This document contains no calculations or measurements, only machine-learned estimates of what each named method would give. Some random noise has been added.

Q: What is the ML-r2SCAN+rVV10 separation energy per unit area (after relaxation, impurity kept on the side that minimizes the energy) for the interface between La(111) and Hf-ended aluminium diboride-type HfB2(0001) containing a sheet density of 1.2e15 C atoms per cm² (remark: this method has passed no lab check, and failed one on pairs that react)? A: 3.9 J/m².
Here the separation energy per unit area (after relaxation, impurity kept on the side that minimizes the energy) for the Cu(001)/C-ended tungsten carbide-type WC(0001) interface after the addition of N at 9.8 atoms per nm² (remark: not checked against measurements) is given by ML-r2SCAN as 2.7 J/m².
Method: ML-r2SCAN; property: relaxed adhesion energy (work per area to split the interface, minimized over which surface keeps the impurity); structure: Tl(0001)/ZrO2(-111) (baddeleyite structure) with C at a dose of 1.3e15 cm^-2 between film and substrate (remark: not checked against measurements); value: 0.2 J/m².
Our ML-r2SCAN estimate of the relaxed film-substrate work of separation for the Sn(100)/FeSi-type CoSi(110) junction incorporating 6.2e14 atoms/cm² of B (remark: not checked against measurements) is 0.87 J/m2.
At the ML-r2SCAN+rVV10 level, the relaxed work of separation for Al(111) in contact with B-ended aluminium diboride-type TaB2(0001) across an interface containing B at a coverage of 2/3 ML (remark: this method has passed no lab check, and failed one on pairs that react) is 2.5 J/m2.
Method: ML-r2SCAN; property: separation energy per unit area (after relaxation, impurity kept on the side that minimizes the energy); structure: the Cr(110)-on-B-type pentoxide-type Ta2O5(111) interface carrying 10.0 N atoms per square nanometre (remark: not checked against measurements); value: 1.0 J/m².
We consider δ-MoN-type MoN(10-11) coated with W(110), with N impurities at 1.3e15 cm⁻² at the boundary (remark: this method has passed no lab check, and failed one on pairs that react), for which the ML-r2SCAN+rVV10 relaxed separation work (lower of the values for leaving the impurity on the film or on the substrate) is about 2.8 J/m².
What does ML-r2SCAN give for the work of separation of the NiAl(110)/VB(101) (CrB structure) stack with an amount of B equivalent to 0.58 ML between the layers (remark: not checked against measurements)? 2.96 J/m2.
The value we adopt for the ML-r2SCAN+rVV10 relaxed work of separation (cost per unit area of detaching the film, with the impurity on the more favourable face) of Ag(111)/orthorhombic perovskite-type LaGaO3(010) with 1.4e15 Mg atoms per square centimetre between film and substrate (remark: this method failed a lab check: a work of adhesion's change between two substrates) is 1.81 J/m2.
